Recall that the ML-estimated Debye temperature of Ba5Yb4Mg4Se7S8 is 228 K.
Inset: Zn(MnSn)₆; ML-estimated Debye temperature Θ_D = 322 K.
We take the ML-estimated Debye temperature Θ_D of Sr₂CuSeO₆ to be 350 K.
The ML-estimated Debye temperature of CsK₃Al₆Br₂₂ (room temperature) is 108 kelvins.